Estimated by a model fitted to DFT

We ran ML-predicted HSE06 on the Al_Hf-Cu_i complex in polar orthorhombic HfO2 and found that its equilibrium binding energy at mid-gap is 0.96 eV.
When Re migration by the vacancy mechanism in SiC (P63mc) (4H, on Si's site, paired with a vacancy of Si, charge -2) is calculated with surrogate r2SCAN, the energy barrier for diffusion (excluding formation) is 3.41 eV.